Calculated results with some random noise added

approximate HSE06 run on rhombohedral LaAlO3, nearest-neighbor pair of a Sr atom occupying a La site and Ca at a La site finished: ε(-1/-2) above the valence band maximum = 0.35 eV
approximate HSE06 run on alpha-quartz SiO2, germanium in place of one silicon atom next to an extra, interstitial oxygen atom finished: charge-conserving binding energy for Ge_Si(0) + O_i(0) → Ge_Si–O_i(0) = 0.16 eV
approximate HSE06 run on CaF2 [Fm-3m], Zr migration by the interstitial mechanism, fluorite-type, charge +2, unpaired electrons: 2 (remark: r2SCAN's barrier changed by -0.58 eV from the smaller supercell to the larger, so it may not be converged in the cell's size; The lowest form's or the saddle's largest moves, in the smaller cell and then in HSE06, add up to over 0.8 Å, so HSE06's value is less sure) finished: diffusion barrier (in all three dimensions) = 3.32 eV
approximate HSE06 run on polar orthorhombic HfO2, La_Hf-N_O pair finished: binding energy in the neutral charge state = 1.82 eV